# ML estimates for real and hypothetical materials

- WNbS4 homobilayer: ML-r2SCAN+rVV10 (remark: this method failed a lab check) ideal work of separation 0.379 J m⁻²
- CsCl-type ThTe(100)/orthorhombic YF3(101) Schottky contact: ML-r2SCAN+rVV10 with HSE06 band edges (remark: this method failed a lab check) Φ_Bn 2.24 eV
- rhombohedral Li2CuAu2 [R-3m, no. 166], (01-15) facet: ML-DFT-r2SCAN work function Φ 3.76 eV
- tetragonal Ba2Cu2CoO2S2 [I4/mmm, no. 139]: ML-DFT-r2SCAN (remark: without LO-TO splitting) maximum zone-center phonon frequency (no LO-TO splitting) 471 cm⁻¹
- W2MoSe6 [P3m1], Nb on Mo's site, in the growth that favours it most: ML-r2SCAN with HSE06 band edges (remark: further charges may be stable) defect formation energy with E_F halfway between the VBM and CBM -0.40 eV
- monoclinic RbBaAsS4 [P2_1/m, no. 11], native As interstitial: ML-r2SCAN with HSE06 band edges (remark: further charges may be stable) (+1/0) defect level above the top of the valence band 1.63 eV
- trigonal CaZn2As2 [P-3m1, no. 164], (01-12) facet: ML-r2SCAN+rVV10 surface energy γ 0.76 J m⁻²
- monoclinic C5H8N2O3 [P2_1, no. 4], neutral N vacancy defect, N-rich limit: ML-DFT-r2SCAN formation energy 2.34 eV
- glassy SiAsS (atomic ratio Si:As:S = 5:22:73): ML-r2SCAN+rVV10 (remark: a learned potential made the glass) modulus of elasticity in tension 11.8 GPa
- glassy Si–Sr–Ti–O (19.9 at.% Si, 10.3 at.% Sr, 6.6 at.% Ti and 63.2 at.% O): ML-r2SCAN+rVV10 (remark: a learned potential made the glass) formation energy relative to the pure elements -3.17 eV atom⁻¹
- GaSb on amorphous Al2O3: ML-DFT-r2SCAN (remark: a learned potential made the glass; this method failed a lab check) WF_eff 4.08 eV
- orthorhombic Sr5Sn2Sb6 [Pbam, no. 55]: ML-r2SCAN+rVV10 K_0 36.1 GPa
- orthorhombic BaLa2CoO5 [Immm, no. 71], (101) facet, from the bulk band edges: ML-DFT-HSE06 valence band maximum below the vacuum level 3.44 eV
- glassy Si–La–Al–O–N (25.1 at.% Si, 8.8 at.% La, 6 at.% Al, 35.5 at.% O and 24.6 at.% N): ML-r2SCAN with HSE06's shift (remark: a learned potential made the glass; this method failed a lab check) estimated Tauc-plot optical bandgap 4.78 eV
- glassy Sr–Zr–Si–O–N (20.8 at.% Sr, 17.9 at.% Zr, 2.9 at.% Si, 50.9 at.% O and 7.6 at.% N): ML-DFT-r2SCAN (remark: a learned potential made the glass) static relative permittivity ε_r 16.1
- Mg3(AsO4)2 [Cmce], (010) surface: ML-DFT-r2SCAN surface energy γ 1.12 J m⁻²